Surrogate-model predictions

| Compound | Method | Remark | Work of separation W_sep [J m⁻²] |
|---|---|---|---|
| cubic LaNi2(111)/bcc Li(110) interface | ML-r2SCAN+rVV10 | - | 1.2 |
| tetragonal CoPt(100)/cubic RuSi(100) interface | ML-r2SCAN+rVV10 | this method failed a lab check: work of separation | 3.7 |
| tetragonal TaAs(001)/hexagonal ZnO(11-20) interface | ML-r2SCAN+rVV10 | this method failed a lab check: work of separation | 2.8 |
| monoclinic TaAs2(10-1)/orthorhombic TlI(001) interface | ML-r2SCAN+rVV10 | this method failed a lab check: work of separation | 0.4 |
| hexagonal Sm(0001)/orthorhombic Sr3As4(010) interface | ML-r2SCAN+rVV10 | this method failed a lab check: work of separation | 1.5 |
| I4/mcm Ta2Si(101) on P-6m2 WC(10-10) | ML-r2SCAN+rVV10 | - | 4.6 |
| hexagonal Ru(0001)/C40 TaGe2(10-11) interface | ML-r2SCAN+rVV10 | - | 4 |
| hexagonal WC(11-20)/fcc Ni(110) interface | ML-r2SCAN+rVV10 | - | 4.1 |
| orthorhombic BaH2(100)/tetragonal PbTiO3(100) interface | ML-r2SCAN+rVV10 | - | 1.9 |
| Fm-3m Ni(111) on Fd-3m Bi2Ru2O7(111) | ML-r2SCAN+rVV10 | - | 2.3 |
| orthorhombic PdSi(011)/hexagonal Nb2AlC(0001) interface | ML-r2SCAN+rVV10 | - | 3.9 |
| MgSiN2(100) with an In(101) overlayer | ML-r2SCAN+rVV10 | this method failed its lab check | 1.3 |
| YAlO3(010) with an Au(001) overlayer | ML-r2SCAN+rVV10 | this method failed a lab check: a work of adhesion's change between two substrates | 1.6 |
| δ-Ni2Si(001)/tetragonal MoO2(001) interface | ML-r2SCAN+rVV10 | - | 2.2 |
| α-Ti3AlC2(0001)/trigonal BeF2(10-10) interface | ML-r2SCAN+rVV10 | this method failed a lab check: work of separation | 1.7 |
| tetragonal MnAl(001)/orthorhombic SrHfO3(101) interface | ML-r2SCAN+rVV10 | this method failed a lab check: work of separation | 1.7 |
| P3121 GaAsO4(0001) on R-3m Ba3P2O8(0001) | ML-r2SCAN+rVV10 | - | 1.2 |
| fcc Ag(110)/ferroelectric orthorhombic ZrO2(110) interface | ML-r2SCAN+rVV10 | this method failed a lab check: work of separation | 1 |
| cubic YSe(100)/hexagonal PtSb(10-11) interface | ML-r2SCAN+rVV10 | - | 2 |
| cubic TiW(110) [bcc (110)]/cubic LaRu2(110) interface | ML-r2SCAN+rVV10 | - | 4.5 |
| Os(0001) on ZrO2(111) (baddeleyite structure) | ML-r2SCAN+rVV10 | this method failed a lab check: a work of adhesion's change between two substrates | 1.6 |
| Pnma Sb2Se3(100) on Fm-3m LiBr(100) | ML-r2SCAN+rVV10 | - | 0.2 |
| fcc Pd(111)/cubic LaPb3(111) interface | ML-r2SCAN+rVV10 | - | 3 |
| α-Pa(110)/hexagonal Cr2AlC(10-10) interface | ML-r2SCAN+rVV10 | - | 3.7 |